Estimates for ideal, clean interfaces

{"formula": "β-Co(110)/CaCrO4(100)", "xc": "estimated r2SCAN+rVV10", "remark": "this method failed a lab check: work of separation", "work of separation per unit area [J m⁻²]": 1.77}
{"formula": "Ir2P(100)/VIr3(111)", "xc": "estimated r2SCAN+rVV10", "work of separation per unit area [J m⁻²]": 5.38}
{"formula": "I4/mmm NbGa3(101) on P3121 Se(10-10)", "xc": "estimated r2SCAN+rVV10", "remark": "this method failed a lab check: work of separation", "work of separation per unit area [J m⁻²]": 1.93}
{"formula": "LaSb(100)/LiCl(100)", "xc": "estimated r2SCAN+rVV10", "remark": "this method failed a lab check: work of separation", "work of separation per unit area [J m⁻²]": 0.29}
{"formula": "RbDyO2(10-14)/ZrS3(001)", "xc": "estimated r2SCAN+rVV10", "work of separation per unit area [J m⁻²]": 0.46}
{"formula": "LaNi2(111)/ScPdSb(110)", "xc": "estimated r2SCAN+rVV10", "remark": "this method failed a lab check: work of separation", "work of separation per unit area [J m⁻²]": 2.19}
{"formula": "NiSi2(110)/NaI(110)", "xc": "estimated r2SCAN+rVV10", "remark": "this method failed a lab check: work of separation", "work of separation per unit area [J m⁻²]": 0.33}
{"formula": "Cmc21 WP2(111) on Pm-3m BaNbO3(110)", "xc": "estimated r2SCAN+rVV10", "work of separation per unit area [J m⁻²]": 1.37}
{"formula": "YPd3(100)/LaMg2(100)", "xc": "estimated r2SCAN+rVV10", "work of separation per unit area [J m⁻²]": 3.18}
{"formula": "CuInS2(110)/AlAs(100)", "xc": "estimated r2SCAN+rVV10", "work of separation per unit area [J m⁻²]": 1.2}
{"formula": "TaRu(101)/CuSe2(010)", "xc": "estimated r2SCAN+rVV10", "work of separation per unit area [J m⁻²]": 2.99}
{"formula": "Sc2C(0001)/In(101)", "xc": "estimated r2SCAN+rVV10", "work of separation per unit area [J m⁻²]": 2.57}
{"formula": "PdCu3(100)/NdOBr(001)", "xc": "estimated r2SCAN+rVV10", "remark": "this method failed a lab check: work of separation", "work of separation per unit area [J m⁻²]": 0.45}
{"formula": "Li(110) on LiYF4(112) (scheelite structure)", "xc": "estimated r2SCAN+rVV10", "remark": "this method failed a lab check: a work of adhesion's change between two substrates", "interface separation energy [J m⁻²]": 0.77}
{"formula": "BaNb4O6(001)/NbB2(10-11)", "xc": "estimated r2SCAN+rVV10", "work of separation per unit area [J m⁻²]": 1.53}
{"formula": "La(111)/CaMoO4(001)", "xc": "estimated r2SCAN+rVV10", "remark": "this method failed a lab check: a work of adhesion's change between two substrates", "interface separation energy [J m⁻²]": 1.86}
{"formula": "ZrS(001)/Ru2Si(010)", "xc": "estimated r2SCAN+rVV10", "work of separation per unit area [J m⁻²]": 1.96}
{"formula": "NbRuSb(110)/cubic CdSe(110)", "xc": "estimated r2SCAN+rVV10", "work of separation per unit area [J m⁻²]": 1.66}
{"formula": "NbB2(10-11)/ScB2(0001)", "xc": "estimated r2SCAN+rVV10", "work of separation per unit area [J m⁻²]": 3.99}
{"formula": "I4/mcm W2B(101) on Pnnm PtGe2(101)", "xc": "estimated r2SCAN+rVV10", "work of separation per unit area [J m⁻²]": 3.45}
{"formula": "NdSb(100)/NaLuS2(0001)", "xc": "estimated r2SCAN+rVV10", "remark": "this method failed a lab check: work of separation", "work of separation per unit area [J m⁻²]": 0.37}
{"formula": "MoP(0001)/KErTe2(0001)", "xc": "estimated r2SCAN+rVV10", "remark": "this method failed a lab check: work of separation", "work of separation per unit area [J m⁻²]": 0.54}
{"formula": "Ca(110)/CaF2(110)", "xc": "estimated r2SCAN+rVV10", "remark": "this method failed a lab check: work of separation", "work of separation per unit area [J m⁻²]": 1.27}
{"formula": "NbP(101)/Ti3AlN(111)", "xc": "estimated r2SCAN+rVV10", "work of separation per unit area [J m⁻²]": 3.85}